Task: estimate the ML-r²SCAN+rVV10 with HSE06 band edges result for a tellurium-on-lithium antisite in CeBaLiTe₃ (Cmcm, no. 63) (in the growth that favours it most) (remark: further charges may be stable).
Answer: formation energy E_f of the defect with charge +2 for a Fermi level at the top of the valence band 0.28 eV

Q: What does ML-r²SCAN with HSE06 band edges give for a sulfur vacancy defect in AlLi₂BS₄ (I4̄, no. 82) (in the growth that favours it most) (remark: further charges may be stable)?
A: The formation energy E_f of the defect with charge +2 for a Fermi level at the top of the valence band is -1.32 eV.

Task: estimate the ML-r²SCAN with HSE06 band edges result for a tantalum interstitial in Ta₂BaO₆ (P3̄1m, no. 162) (in the growth that favours it most) (remark: further charges may be stable).
Answer: formation energy E_f of the defect with charge +2 for a Fermi level at the top of the valence band -4.40 eV

Q: What does ML-r²SCAN with HSE06 band edges give for iron substituting for zinc in ordered ZnGe₀.₅Si₀.₅P₂ (P6₃mc, no. 186) (in the growth that favours it most) (remark: further charges may be stable)?
A: The formation energy E_f of the defect with charge +2 for a Fermi level at the top of the valence band is 1.49 eV.

Q: What does ML-r²SCAN with HSE06 band edges give for a bismuth vacancy defect in Pb₃Bi₄S₁₂ (P1, no. 1) (in the growth that favours it most) (remark: further charges may be stable)?
A: The formation energy E_f of the defect with charge +2 for a Fermi level at the top of the valence band is 0.44 eV.

Q: What does ML-r²SCAN with HSE06 band edges give for europium substituting for calcium in ordered Sr₀.₅Ca₀.₅O (I4₁/amd, no. 141) (in the growth that favours it most) (remark: further charges may be stable)?
A: The formation energy E_f of the defect with charge +2 for a Fermi level at the top of the valence band is -3.35 eV.

Q: What does ML-r²SCAN+rVV10 with HSE06 band edges give for a tellurium interstitial in ordered Hg₀.₁₂₅Zn₀.₈₇₅Te (F4̄3m, no. 216) (in the growth that favours it most) (remark: further charges may be stable)?
A: The formation energy E_f of the defect with charge +2 for a Fermi level at the top of the valence band is 2.05 eV.

Task: estimate the ML-r²SCAN+rVV10 with HSE06 band edges result for an oxygen interstitial in SrO (Pbcm, no. 57) (in the growth that favours it most) (remark: further charges may be stable).
Answer: formation energy E_f of the defect with charge +2 for a Fermi level at the top of the valence band 1.36 eV

Task: estimate the ML-r²SCAN with HSE06 band edges result for a magnesium-on-cobalt antisite in CoPtMg₂Se₄ (I4̄2m, no. 121) (in the growth that favours it most) (remark: further charges may be stable).
Answer: formation energy E_f of the defect with charge +2 for a Fermi level at the top of the valence band 0.45 eV

Task: estimate the ML-r²SCAN+rVV10 with HSE06 band edges result for nitrogen substituting for selenium in Bi₂Se₃ (Pnma, no. 62) (in the growth that favours it most) (remark: further charges may be stable).
Answer: formation energy E_f of the defect with charge +2 for a Fermi level at the top of the valence band 2.22 eV

Task: estimate the ML-r²SCAN with HSE06 band edges result for scandium substituting for gallium in ordered Ga₀.₂₅Al₀.₇₅N (Pm, no. 6) (in the growth that favours it most) (remark: further charges may be stable).
Answer: formation energy E_f of the defect with charge +2 for a Fermi level at the top of the valence band 1.63 eV

Task: estimate the ML-r²SCAN with HSE06 band edges result for a lithium-on-hafnium antisite in Hf₆Li₂O₁₃ (C2/m, no. 12) (in the growth that favours it most) (remark: further charges may be stable).
Answer: formation energy E_f of the defect with charge +2 for a Fermi level at the top of the valence band 2.95 eV

Q: What does ML-r²SCAN with HSE06 band edges give for nitrogen substituting for oxygen in Zn₂MoO₇Te (P2₁, no. 4) (in the growth that favours it most) (remark: further charges may be stable)?
A: The formation energy E_f of the defect with charge +2 for a Fermi level at the top of the valence band is 1.26 eV.

Task: estimate the ML-r²SCAN with HSE06 band edges result for oxygen substituting for fluorine in ordered Ba₀.₂₅Sr₀.₇₅F₂ (Pm3̄m, no. 221) (in the growth that favours it most) (remark: further charges may be stable).
Answer: formation energy E_f of the defect with charge +2 for a Fermi level at the top of the valence band -1.04 eV

Task: estimate the ML-r²SCAN with HSE06 band edges result for iron substituting for lithium in MoLiRbO₄ (Cc, no. 9) (in the growth that favours it most) (remark: further charges may be stable).
Answer: formation energy E_f of the defect with charge +2 for a Fermi level at the top of the valence band -4.30 eV

Q: What does ML-r²SCAN+rVV10 with HSE06 band edges give for Te vacancy in In6Ag2TeSeS8 (Cc) (in the growth that favours it most) (remark: further charges may be stable)?
A: The formation energy E_f of the defect with charge +2 for a Fermi level at the top of the valence band is 0.52 eV.

Q: What does ML-r²SCAN with HSE06 band edges give for a sulfur interstitial in Rb₃AsO₃S (P2₁/m, no. 11) (in the growth that favours it most) (remark: further charges may be stable)?
A: The formation energy E_f of the defect with charge +2 for a Fermi level at the top of the valence band is 0.26 eV.

Q: What does ML-r²SCAN+rVV10 with HSE06 band edges give for a cadmium vacancy defect in ordered Mg₀.₅Cd₀.₂₅Hg₀.₂₅Se (I4̄2m, no. 121) (in the growth that favours it most) (remark: further charges may be stable)?
A: The formation energy E_f of the defect with charge +2 for a Fermi level at the top of the valence band is 1.04 eV.

Task: estimate the ML-r²SCAN+rVV10 with HSE06 band edges result for a selenium vacancy defect in BiSnSe₃ (P3̄1m, no. 162) (in the growth that favours it most) (remark: further charges may be stable).
Answer: formation energy E_f of the defect with charge +2 for a Fermi level at the top of the valence band 0.52 eV

Q: What does ML-r²SCAN with HSE06 band edges give for a strontium-on-barium antisite in Be₃Sr₂Ba₃Si₂N₈ (Cc, no. 9) (in the growth that favours it most) (remark: further charges may be stable)?
A: The formation energy E_f of the defect with charge +2 for a Fermi level at the top of the valence band is 0.27 eV.

Q: What does ML-r²SCAN with HSE06 band edges give for interstitial Te in Cd3TeS2 (Cc) (in the growth that favours it most) (remark: further charges may be stable)?
A: The formation energy E_f of the defect with charge +2 for a Fermi level at the top of the valence band is 1.21 eV.

Task: estimate the ML-r²SCAN+rVV10 with HSE06 band edges result for Hg on Te's site in Mg2HgTe3 (Cc) (in the growth that favours it most) (remark: further charges may be stable).
Answer: formation energy E_f of the defect with charge +2 for a Fermi level at the top of the valence band 0.07 eV

Task: estimate the ML-r²SCAN+rVV10 with HSE06 band edges result for Ti vacancy in TiMoS4 (P-6m2) (in the growth that favours it most) (remark: further charges may be stable).
Answer: formation energy E_f of the defect with charge +2 for a Fermi level at the top of the valence band 3.26 eV

Q: What does ML-r²SCAN with HSE06 band edges give for Al on Sc's site in Sc3GaO6 (R-3) (in the growth that favours it most) (remark: further charges may be stable)?
A: The formation energy E_f of the defect with charge +2 for a Fermi level at the top of the valence band is -0.13 eV.